Within ML-DFT-PBEsol, Sc4Ge3 (I-43d) is found to have an estimated band-gap energy of 0.00 eV.

Ca$_{9}$Ga$_{2}$Y$_{3}$ (Immm) was studied in ML-DFT (r2SCAN), where its estimated band-gap energy equals 0.00 eV.

Within ML-r²SCAN+rVV10, C$_{14}$H$_{12}$ClIN$_{2}$O$_{4}$ (P$\bar{1}$) is found to have an estimated band-gap energy of 2.46 eV.

PdNiGaLu$_{6}$ (Immm) was studied in ML-DFT (r2SCAN), where its estimated band-gap energy equals 0.00 eV.

Within ML-DFT (r2SCAN), Ni$_{2}$DySrP$_{5}$ (C2/m) (remark: 4f levels left out) is found to have an estimated band-gap energy of 0.00 eV.

Within ML-r²SCAN+rVV10, Ti$_{8}$CoP$_{8}$Au$_{7}$ (Pm) is found to have an estimated band-gap energy of 0.00 eV.

NaBaB9O15 (R3c) was studied in ML-DFT (r2SCAN), where its estimated band-gap energy equals 6.18 eV.

Al$_{2}$LiCu$_{2}$O$_{6}$ (C2/m) was studied in ML-DFT (r2SCAN), where its estimated band-gap energy equals 0.00 eV.